These calculated values have been blurred a little, so none is exact.

Approximate PBE0 | Al on Y's site next to interstitial O in cubic Y2O3 (Ia-3) | transition level above valence band (0/-2) | about 2.59 eV
In the approximate DFT (r2SCAN) description of Si on Ga's site next to a vacancy of Ga in wurtzite GaN (P63mc), the transition level above valence band (0/-1) is 1.2 eV.
Modelling Zr-site Nb complexed with Zr-site Ca in monoclinic ZrO<sub>2</sub> (P2<sub>1</sub>/c, no. 14) with approximate hybrid DFT (HSE06), one finds that the transition level above valence band (-1/-2) is 4.2 eV.
The approximate PBE0 prediction for the transition level above valence band (+2/+1) of a vacant O site complexed with Hf-site Si in orthorhombic HfO<sub>2</sub> (Pca2<sub>1</sub>, no. 29) is 4.20 eV.
Going by approximate hybrid DFT (HSE06), the transition level above valence band (-1/-2) for Ti on Hf's site in HfZrO4 (Pc, an ordered alloy) should be 5.19 eV.
Approximate DFT (r2SCAN) | Zr-site Hf complexed with Zr-site Al in monoclinic ZrO<sub>2</sub> (P2<sub>1</sub>/c, no. 14) (remark: the host may rearrange around Al_Zr–Hf_Zr(+1)) | transition level above valence band (+1/0) | about 0.6 eV
Density functional theory with approximate hybrid DFT (HSE06) puts the transition level above valence band (0/-1) for Si-site vanadium in 4H-SiC at about 1.73 eV.
The entry for La-site Zr complexed with O-site F in hexagonal La<sub>2</sub>O<sub>3</sub> records the approximate hybrid DFT (HSE06) transition level above valence band (0/-1) as about 4.5 eV.
Approximate PBE0 predicts the transition level above valence band (+2/+1) for Hf-site Zr complexed with Hf-site Sr in monoclinic HfO<sub>2</sub> (P2<sub>1</sub>/c, no. 14) (remark: the host may rearrange around Sr_Hf–Zr_Hf(+2); the host may rearrange around Sr_Hf–Zr_Hf(+1)) to be 0.74 eV.
System: a vacant Sn site complexed with Sn-site Sb in cassiterite (SnO<sub>2</sub>) (remark: Sb_Sn–v_Sn can rearrange into a lower defect); functional: approximate PBE0; transition level above valence band (-2/-3): about 3.27 eV.
The predicted transition level above valence band (0/-1) for S vacancy in 2H-WS2 (P63/mmc), using approximate DFT (r2SCAN), is 1.33 eV.
Property: transition level above valence band (+2/+1); system: an interstitial H atom complexed with Zr-site Nb in monoclinic ZrO<sub>2</sub> (P2<sub>1</sub>/c, no. 14); approximate DFT (r2SCAN) value: 3.3 eV.
Density functional theory with approximate PBE0 puts the transition level above valence band (-1/-2) for Hf-site Ta complexed with Hf-site Lu in baddeleyite-type HfO<sub>2</sub> at about 5.9 eV.
At the approximate PBE0 level, the transition level above valence band (0/-1) for Zr-site Ga in monoclinic ZrO<sub>2</sub> is about 1.59 eV.
